# Machine-learning estimates for possibly hypothetical materials

We ran ML-r²SCAN+U on the (110) surface of manganese metasilicate clinopyroxene and found that its surface energy σ is 0.88 J m⁻².
We ran ML-HSE06 on amorphous S-Ge-Te-Si (32 at.% Ge, 18 at.% Te and 14 at.% Si, balance S) (remark: a learned potential made the glass) and found that its predicted gap without tail states is 1.97 eV.